Surrogate-model predictions:

Q: What does ML-HSE06 give for tetragonal Ag2GaAlTe4 [No. 121]?
A: The estimated bandgap is 0.97 eV.

Task: estimate the ML-DD-r²SCANH with spin-orbit coupling result for C8H20Cl3NPd [C2/m].
Answer: estimated bandgap 5.57 eV